- Ge2TeS [Pm], In at an interstitial site: an ML model of the study of a defect (r2SCAN+rVV10, against HSE06's band edges) (remark: further charges may be stable) ΔHf of the defect at EF = E_VBM + Eg/2 in its most favorable growth limit 2.49 eV
- TaB on InP(110): ML-r²SCAN interface energy 1.72 J/m2
- Co2P [P-6], (10-10) surface: ML-r2SCAN+rVV10 surface energy σ 2.28 J/m2
- amorphous Y60B40 oxide: ML-r2SCAN+rVV10 (remark: a learned potential made the glass) formation energy per atom (E_form) -3.42 eV per atom
- HfP2S6 [P42/m], substitutional F on the S site: ML-DD-RSH-CAM (remark: further charges may be stable) (+1/0) level relative to the valence band maximum 1.66 eV
- TiTmGe [I4/mmm], (001) surface: ML-r²SCAN DFT-r2SCAN adsorption energy of atomic fluorine -2.58 eV
- Au3Pd2Mo9 [Immm], (123) surface: ML-r2SCAN+rVV10 surface energy σ 2.49 J/m2
- a-TeO2–ZrO2 (58 mol% TeO2, 42 mol% ZrO2): ML-r²SCAN (remark: a learned potential made the glass) static relative permittivity 18.4
- a-(Al2O3)0.481(CaO)0.519: ML-r²SCAN (remark: a learned potential made the glass) static relative permittivity 9.8
- Nb (100)/1L MoSSe (Se side down) contact: ML-r2SCAN+rVV10 with HSE06 band edges (remark: this method failed a lab check) electron Schottky barrier 0.82 eV
- Pd, isolated Au solute atom: ML-r²SCAN ΔH_sol (elemental solute reference) -0.13 eV
- Y3Ge4 (001) on In5Cl9 (01-12): ML-r2SCAN+rVV10 with HSE06 band edges (remark: this method failed a lab check) electron Schottky barrier 0.64 eV